RbY7Te20 in Cm
functional: ML-r²SCAN+rVV10
Debye temperature of the mean phonon frequency: 193 K